# Learned estimates of DFT results (not calculations)

When glassy Nb21.6Pb9.7Al6O42.6N20.1 is calculated with ML-DFT (r2SCAN) (remark: a learned potential made the glass), the static dielectric constant is 25.

When Ca2TiSe4 (space group C2/m) is calculated with ML-DFT (r2SCAN), the electronic permittivity by r2SCAN is 8.

We ran ML-r2SCAN and r2SCAN+rVV10 on SnAu2CaSe2S2 (space group C2, monoclinic) and found that its static permittivity is 12.

We ran ML-DFT (r2SCAN) on Ba and Zr on each other's sites in BaZrNb2O8 (space group P-3m1) (charge: 0) and found that its energy to exchange two nearby atoms is 3.8 eV.

When Ta5W4Mo (space group Pmm2) is calculated with ML-DFT (r2SCAN), the estimated band gap is 0.0 eV.

We ran ML-r2SCAN+rVV10 on the InTe bilayer (remark: this method failed a lab check) and found that its work of separation is 0.23 J/m².

When amorphous Si58La21Ni21 oxynitride with 5% N is calculated with ML-r2SCAN+rVV10 (remark: a learned potential made the glass), the formation energy is -2.9 eV/atom.

We ran ML-r2SCAN+rVV10 on the (110) surface of Cd5SeS4 (space group P-1) (from the bulk band edges) and found that its ionization energy is 6.1 eV.

We ran ML-r2SCAN+rVV10 on the (10-1) surface of potassium sodium protactinium telluride K3NaPa2Te6 (space group C2/m, monoclinic) (from the bulk band edges) and found that its ionization energy is 3.9 eV.

We ran an ML model of a learned potential on glassy Y21.6Ge16.8Ta1.6O39.6N20.4 and found that its density is 5.0 g/cm³.

We ran ML-r2SCANh on the lithium calcium iron nitride LiCaFeN2 (space group P21/c, monoclinic) and found that its static permittivity is 16.

We ran ML-DFT (r2SCAN) on the V(Sr)⁰ defect in Rh3PdSn3ScSr4 (space group Pmn21, orthorhombic) (strontium chemical potential at its upper limit) and found that its defect formation energy is 2.5 eV.

When Sr2V3O9 (space group P21) is calculated with ML-r2SCAN+U (remark: without LO-TO splitting), the top optical phonon is 957 cm-1.

We ran ML-r2SCAN+rVV10 on a film of trinickel silicide (110) (Pm-3m) on TaNi2 (110) (I4/mmm) (remark: this method failed a lab check) and found that its work of separation is 5.0 J/m².

When glassy gallium-antimony-tellurium (15 at.% Ga, 24 at.% Sb and 61 at.% Te) is calculated with ML-r2SCAN+rVV10 (remark: a learned potential made the glass), the density is 5.6 g/cm³.

When the (221) surface of silver telluride AgTe2 (space group Pa-3, cubic) is calculated with ML-r2SCAN+rVV10, the work function is 5.1 eV.